Surrogate-model predictions

Calculations on the (Co$_{i}$ + Na$_{Ga}$) complex in zinc-blende gallium(III) arsenide with ML-predicted HSE06 yield a pairing energy for Na$_{Ga}^{2-}$ + Co$_{i}^{+}$ ⇌ (Na$_{Ga}$–Co$_{i}$)$^{-}$ (energy released on pairing) of 0.91 eV.

With ML-estimated HSE06, we obtain for interstitial Cr next to interstitial F in diamond cubic Si (space group Fd-3m) a pairing energy for Cr$_{i}^{+}$ + F$_{i}^{+}$ ⇌ (Cr$_{i}$–F$_{i}$)$^{2+}$ (energy released on pairing) of -0.07 eV.

Calculations on the (K$_{i}$ + Nb$_{Al}$) complex in 2H-aluminum nitride with ML-predicted HSE06 yield a pairing energy for Nb$_{Al}^{2+}$ + K$_{i}^{+}$ ⇌ (Nb$_{Al}$–K$_{i}$)$^{3+}$ (energy released on pairing) of -0.86 eV.

With estimated HSE06, we obtain for Lu on Ga's site next to a vacancy of Ga in wurtzite GaN (space group P63mc) a pairing energy for Fermi energy at the valence band edge (energy released on pairing) of 0.38 eV.

Calculations on the (Lu$_{Hf}$ + B$_{Hf}$) complex in monoclinic hafnia (space group No. 14) with ML-estimated HSE06 yield a pairing energy for B$_{Hf}^{+}$ + Lu$_{Hf}^{-}$ ⇌ (B$_{Hf}$–Lu$_{Hf}$)$^{0}$ (energy released on pairing) of 1.26 eV.

With ML-HSE06, we obtain for the (Ni$_{i}$ + C$_{i}$) complex in sapphire (aluminum oxide) a pairing energy for C$_{i}^{2+}$ + Ni$_{i}^{2+}$ ⇌ (C$_{i}$–Ni$_{i}$)$^{4+}$ (energy released on pairing) of -1.03 eV.

With surrogate HSE06, we obtain for the (N$_{Si}$ + As$_{Si}$) complex in zinc-blende Si$_{0.5}$Ge$_{0.5}$ (long-range-ordered alloy) a pairing energy for As$_{Si}^{+}$ + N$_{Si}^{0}$ ⇌ (As$_{Si}$–N$_{Si}$)$^{+}$ (energy released on pairing) of 0.16 eV.

With ML-HSE06, we obtain for In on Zr's site next to interstitial Cr in monoclinic ZrO2 (space group P21/c) a pairing energy for In$_{Zr}^{0}$ + Cr$_{i}^{3+}$ ⇌ (In$_{Zr}$–Cr$_{i}$)$^{3+}$ (energy released on pairing) of 0.63 eV.

With estimated HSE06, we obtain for the (Cu$_{i}$ + Nb$_{Ti}$) complex in anatase titania (space group No. 141) a pairing energy for Nb$_{Ti}^{+}$ + Cu$_{i}^{3+}$ ⇌ (Nb$_{Ti}$–Cu$_{i}$)$^{4+}$ (energy released on pairing) of -0.22 eV.

With ML-estimated HSE06, we obtain for the (N$_{Si}$ + F$_{C}$) complex in 4H-silicon carbide a pairing energy for F$_{C}^{+}$ + N$_{Si}^{-}$ ⇌ (F$_{C}$–N$_{Si}$)$^{0}$ (energy released on pairing) of 3.18 eV.

Calculations on the (H$_{i}$ + Ti$_{Zr}$) complex in monoclinic ordered Hf$_{0.5}$Zr$_{0.5}$O$_2$ (space group No. 7) (long-range-ordered alloy) with ML-predicted HSE06 yield a pairing energy for Fermi level at the host's own trapped hole's level (energy released on pairing) of 0.05 eV.

With ML-estimated HSE06, we obtain for the (Ge$_{In}$ + Ge$_{In}$) complex in bixbyite indium(III) oxide (space group No. 206) a pairing energy for neutral pair from neutral constituents (energy released on pairing) of -0.3 eV.

With ML-estimated HSE06, we obtain for the (S$_{N}$ + B$_{Si}$) complex in beta-silicon nitride (space group No. 176) a pairing energy for B$_{Si}^{-}$ + S$_{N}^{-}$ ⇌ (B$_{Si}$–S$_{N}$)$^{2-}$ (energy released on pairing) of 0.28 eV.

With estimated HSE06, we obtain for the (Ti$_{Zn}$ + P$_{Te}$) complex in zinc-blende ZnTe a pairing energy for Fermi energy at the conduction band edge (energy released on pairing) of 0.12 eV.